Machine-learning estimates for real and hypothetical materials:

With ML-r2SCAN, we obtain for the (1 0 3) facet of scheelite-type LLF an ionization potential of 8.63 eV.
With ML-r2SCAN, we obtain for Gd2Te4O11 (C2/c) a mean electron mass of 2.57 electron masses.